# Values estimated by a neural network for materials that may not exist

With ML-r2SCAN with HSE06's shift, we obtain for amorphous Se68Sn14Ge13P5 (remark: a learned potential made the glass; this method failed a lab check) an estimated Tauc band gap of 1.32 eV.